Task: estimate the ML-DFT (r2SCAN) result for a-W–Zn–Si–Sn–O (11.4 at.% W, 9.1 at.% Zn, 8.1 at.% Si, 3.9 at.% Sn and 67.4 at.% O) (remark: a learned potential made the glass).
Answer: static dielectric constant 9.0

Task: estimate the ML-DFT (r2SCAN) result for amorphous hafnium zirconium lanthanum oxynitride (Zr/(Hf+Zr+La) = 0.26, La/(Hf+Zr+La) = 0.21, N/(N+O) = 0.4) (remark: a learned potential made the glass).
Answer: static dielectric constant 25.3

Task: estimate the ML-DFT (r2SCAN) result for a-ZnInOx (Zn:In = 90:10) (remark: a learned potential made the glass).
Answer: static dielectric constant 12.6

Task: estimate the ML-DFT (r2SCAN) result for amorphous Al oxynitride with 13% N (remark: a learned potential made the glass).
Answer: static dielectric constant 8.8

Q: What does ML-DFT (r2SCAN) give for amorphous As43Ge20S37 (remark: a learned potential made the glass)?
A: The static dielectric constant is 11.0.

Task: estimate the ML-DFT (r2SCAN) result for a-Ba₀.₉Ti₀.₁O₁.₁ (remark: a learned potential made the glass).
Answer: static dielectric constant 17.5

Task: estimate the ML-DFT (r2SCAN) result for a-La₀.₆₅P₀.₃₅O₁.₈₅ (remark: a learned potential made the glass).
Answer: static dielectric constant 16.9

Q: What does ML-DFT (r2SCAN) give for a-Ta₀.₄Hf₀.₃₁Nb₀.₂₃Al₀.₀₆O₂.₂₉ (remark: a learned potential made the glass)?
A: The static dielectric constant is 17.9.

Task: estimate the ML-DFT (r2SCAN) result for a-Si₀.₄₃Ga₀.₄Al₀.₁₇O₁.₇₂ (remark: a learned potential made the glass).
Answer: static dielectric constant 6.77

Q: What does ML-DFT (r2SCAN) give for a-K₀.₅₉Ge₀.₂₃Zr₀.₁₈O₁.₁₂ (remark: a learned potential made the glass)?
A: The static dielectric constant is 10.1.

Q: What does ML-DFT (r2SCAN) give for amorphous scandium niobium boron oxynitride (Nb/(Sc+Nb+B) = 0.3, B/(Sc+Nb+B) = 0.13, N/(N+O) = 0.44) (remark: a learned potential made the glass)?
A: The static dielectric constant is 24.4.

Task: estimate the ML-DFT (r2SCAN) result for a-Fe₀.₂₃Zr₀.₁₁N₀.₂₈H₀.₃₈ (1.950 g/cc) (remark: a learned potential made the glass).
Answer: static dielectric constant 12.7

Q: What does ML-DFT (r2SCAN) give for a-Si₀.₆₃Sr₀.₂₈Al₀.₀₉O₁.₆₈ (remark: a learned potential made the glass)?
A: The static dielectric constant is 7.03.

Q: What does ML-DFT (r2SCAN) give for a-Ba₀.₅₂Si₀.₄₈O₁.₄₈ (remark: a learned potential made the glass)?
A: The static dielectric constant is 11.0.

Q: What does ML-DFT (r2SCAN) give for amorphous silicon boron barium oxynitride (B/(Si+B+Ba) = 0.24, Ba/(Si+B+Ba) = 0.2, N/(N+O) = 0.82) (remark: a learned potential made the glass)?
A: The static dielectric constant is 9.6.

Q: What does ML-DFT (r2SCAN) give for amorphous Ge36In10Se42Te12 (remark: a learned potential made the glass)?
A: The static dielectric constant is 21.8.